| compound | symmetry | system | theory | remark | (+/0) donor level above the valence band [eV] |
|---|---|---|---|---|---|
| monoclinic In6S7 | P2_1/m, #11 | N substituting for S (N_S) | ML-r2SCAN with HSE06 band edges | further charges may be stable | 0.01 |
| alarsite (AlAsO4) | - | F substituting for O (F_O) | ML-r2SCAN with HSE06 band edges | further charges may be stable | 3.50 |
| GaP | F-43m | Sn on Ga's site | ML-DD-RSH-CAM | further charges may be stable | 2.31 |
| orthorhombic RbZnAuS2 | Cmme, #67 | Zn-on-Rb antisite defect (Zn_Rb) | ML-r2SCAN+rVV10 with HSE06 band edges | further charges may be stable | 1.35 |
| monoclinic Ag2CdGeTe3Se | Cm, #8 | Br substituting for Te (Br_Te) | ML-HSE06 hybrid DFT | further charges may be stable | 0.64 |
| rhombohedral RbDyS2 | R-3m, #166 | F substituting for S (F_S) | ML-HSE06 hybrid DFT | further charges may be stable; 4f levels left out | 3.19 |
| orthorhombic Na2SiSe3 | Cmc2_1, #36 | Mg substituting for Na (Mg_Na) | ML-DD-RSH-CAM | further charges may be stable | 3.44 |
| cubic Rb2PdF6 | Fm-3m, #225 | Sr substituting for Rb (Sr_Rb) | ML-HSE06 hybrid DFT | further charges may be stable | 3.09 |
| triclinic Mg4ZrN4 | P-1, #2 | Si substituting for N (Si_N) | ML-HSE06 hybrid DFT | further charges may be stable | 1.40 |
| K4Rb3AlAs2P6 | P21/c | Tm on Rb's site | ML-HSE06 hybrid DFT | further charges may be stable; 4f levels left out | 1.46 |
| Bi2WO6 | P21/c | interstitial O | ML-r2SCAN with HSE06 band edges | further charges may be stable | 1.21 |
| tetragonal La2Cu2O2TeS | P4mm, #99 | Zr substituting for La (Zr_La) | ML-DD-RSH-CAM | further charges may be stable | 1.87 |